Machine-learning estimates, not calculations

{"formula": "cubic Ca3PN(100)/tetragonal SnO2(110)", "xc": "estimated r2SCAN+rVV10", "work of separation [J/m²]": 1.7}
{"formula": "tetragonal Sn(100)/hexagonal Cr2AlC(0001)", "xc": "estimated r2SCAN+rVV10", "work of separation [J/m²]": 3.1}
{"formula": "molybdenum disilicide-type MoSi2(110) with a Co(0001) overlayer", "xc": "estimated r2SCAN+rVV10", "remark": "this method has passed no lab check, and failed one on pairs that react", "work of separation [J/m²]": 4.1}
{"formula": "Fm-3m ZrC(100) on Pm-3m LaPb3(100)", "xc": "estimated r2SCAN+rVV10", "work of separation [J/m²]": 1.5}
{"formula": "C2/c Ta6S(10-1) on P4/nmm LaCuOSe(101)", "xc": "estimated r2SCAN+rVV10", "remark": "this method failed a lab check: work of separation", "work of separation [J/m²]": 2}
{"formula": "tetragonal TiGa3(112)/monoclinic NbTe2(10-1)", "xc": "estimated r2SCAN+rVV10", "work of separation [J/m²]": 0.9}
{"formula": "orthorhombic NiB(111)/cubic ScSe(100)", "xc": "estimated r2SCAN+rVV10", "work of separation [J/m²]": 1.8}
{"formula": "hexagonal AlB2(0001)/rhombohedral GeTe(11-20)", "xc": "estimated r2SCAN+rVV10", "remark": "this method failed a lab check: work of separation", "work of separation [J/m²]": 0.9}
{"formula": "orthorhombic Rh2S3(100)/SiC(100) (F-43m)", "xc": "estimated r2SCAN+rVV10", "work of separation [J/m²]": 3.6}
{"formula": "cubic NdHg(100)/rhombohedral BaSiF6(11-20)", "xc": "estimated r2SCAN+rVV10", "remark": "this method failed a lab check: work of separation", "work of separation [J/m²]": 0.7}
{"formula": "hexagonal Mo2GaC(0001)/trigonal MgO2H2(0001)", "xc": "estimated r2SCAN+rVV10", "remark": "this method failed a lab check: work of separation", "work of separation [J/m²]": 0.8}
{"formula": "TiO2(110) (brookite type) with an AgMg(110) overlayer", "xc": "estimated r2SCAN+rVV10", "remark": "this method failed a lab check: a work of adhesion's change between two substrates", "work of separation [J/m²]": 1.3}
{"formula": "cubic Ir(111)/orthorhombic ScGe2(010)", "xc": "estimated r2SCAN+rVV10", "work of separation [J/m²]": 4}
{"formula": "tetragonal MnAl(001)/hexagonal BaAl2O4(0001)", "xc": "estimated r2SCAN+rVV10", "remark": "this method failed a lab check: work of separation", "work of separation [J/m²]": 1.6}
{"formula": "TiAl-terminated antiperovskite-type Ti3AlN(001) with a Re(0001) overlayer", "xc": "estimated r2SCAN+rVV10", "remark": "this method has passed no lab check, and failed one on pairs that react", "work of separation [J/m²]": 4.2}
{"formula": "Fm-3m PtSn2(110) on F-43m TbNiSb(110)", "xc": "estimated r2SCAN+rVV10", "remark": "this method failed a lab check: work of separation", "work of separation [J/m²]": 1.9}